Neither calculated nor measured, every value below is a machine-learned model's estimate of what the named method would find. Some random noise has been added.

Going by estimated HSE06, the Eb (neutral pair from neutral constituents, positive if bound) for a Cl substitutional adjacent to W in an interstitial position in diamond cubic silicon should be about 2.6 eV.
In estimated HSE06, the trapping energy (energy released when the neutral cluster binds one more neutral interstitial) associated with the Al3V cluster in Ge after capturing the Li interstitial is 1.3 eV.
For reference, the estimated HSE06 complex binding energy (neutral pair from neutral constituents, energy released on pairing) for the Cr–Na complex (Crᵢ–Naᵢ) in zincblende SiGe (alloy with ordered site occupancy) is 1.1 eV.
Estimated HSE06 E_bind (neutral defects, positive means attraction) for the Zr_i-H_Si complex in zinc blende SiGe (ordered alloy): 2.7 eV.
This section concerns a single Sb4V defect in diamond cubic Si (Fd-3m, no. 227) after capturing a single Ti interstitial, whose interstitial binding energy (relative to the existing neutral cluster and a distant neutral interstitial, positive if bound) in estimated HSE06 is 1.04 eV.
Using estimated HSE06, we find that the binding energy (positive if they attract) (between neutral defects) for the palladium-rhenium pair (Pd_Ge–Re_Ge) in zinc-blende Si0.5Ge0.5 (F-43m, ordered alloy structure) is 0.7 eV.
Checked the estimated HSE06 binding energy for neutral pair from neutral constituents (positive means attraction) for the Coᵢ–O_Si complex in zinc-blende SiGe (long-range-ordered alloy) and got 1.59 eV.
Next is a cluster of two S substituted next to a vacancy in diamond-cubic Ge (Fd-3m) after capturing interstitial vanadium, where estimated HSE06 puts the interstitial binding energy (relative to the existing neutral cluster and a distant neutral interstitial, positive if bound) at about 2.7 eV.
Q: What is the estimated HSE06 binding energy E_b (energy cost of separating the pair) for neutral pair from neutral constituents for the Al–Ag complex (Al_Si–Agᵢ) in Si-I? A: about 1.6 eV.
For the lithium–lithium complex (Li_{Ge}–Liᵢ) in zinc-blende SiGe (an ordered alloy), estimated HSE06 gives the pair binding energy (neutral pair from neutral constituents, positive means attraction) as 1.5 eV.
If you need the capture energy (drop in energy on adding one neutral interstitial to the neutral cluster) for H at an interstitial site trapped by a vacancy with one C on neighbouring lattice sites in diamond-cubic Ge (Fd-3m), estimated HSE06 gives 3.34 eV.
